{"compound": "rhombohedral Ba₂LaSbO₆", "space_group": "R-3", "system": "H interstitial, in the growth that favours it most", "method": "ML-r²SCAN with HSE06 band edges", "remark": "further charges may be stable", "ΔEf(q = -1) with the Fermi energy at the VBM [eV]": 6.2}